Estimates, from a fitted model

# ML-estimated Poisson coefficient
Ge$_{0.99}$La$_{0.01}$O$_{2}$ (I4$_{1}$/amd): 0.28
SrPr$_{2}$Al$_{2}$O$_{7}$: 0.23
Sr$_{7}$Sc$_{6}$Al$_{2}$O$_{19}$: 0.28
Mg$_{3}$Sb$_{0.995}$Bi$_{0.985}$Gd$_{0.01}$Te$_{0.01}$: 0.34
NdNbN$_{2}$O (C2/m): 0.27
ScFeSi$_{3}$O$_{9}$: 0.29
Tl$_{4}$Ga$_{3}$Ag$_{3}$Te$_{6}$S$_{2}$: 0.32
N$_{0.931}$P$_{0.049}$Ti: 0.23